Estimates, from a fitted model

# ML-estimated enthalpy of formation ΔH_f [eV/atom]; ML-estimated bulk modulus [GPa]; ML-estimated Young modulus [GPa]; ML-estimated fusion temperature [kelvins]; ML-estimated Debye θ [K]
SnTa₃SmO₁₀ | -3.02 155 190 1804 407
MgH₈Br₂O₄ | -1.25 22.9 30 559 299
NbAl₁.₅₇Cu₀.₄₃ | -0.47 158 260 1823 515
Sc₆Ba₁₁O₃ | -0.90 21.5 26 1064 148
B₂Rh (space group P2₁/c, no. 14) | -0.25 258 310 1765 608
Cd3H14Mo3N2O16 | -1.22 34.4 39 714 293
Ag₄Se₃Tl | -0.16 42.2 30 875 134
Cr₃O₂ | -1.42 168 210 1929 508